Machine-learning estimates, not calculations

corundum (aluminum oxide), Ba_Al-Fe_Al; estimated HSE06 hybrid DFT; binding energy (positive if they attract) (Ba_Al(-1) + Fe_Al(-1) → Ba_Al–Fe_Al(-2)) -0.15 eV
wurtzite ZnO [P63mc], Li on Zn's site next to interstitial Zn; ML-predicted HSE06 hybrid DFT; binding energy (positive if they attract) (Li_Zn(-1) + Zn_i(+2) → Li_Zn–Zn_i(+1)) 2.31 eV